Properties predicted by machine learning for materials that may not exist.

We ran ML-DFT-r2SCAN on Mo on amorphous ZrO2 with 2 O/nm² between them (remark: a learned potential made the glass) and found that its W_sep (unrelaxed) is 2.94 J/m2.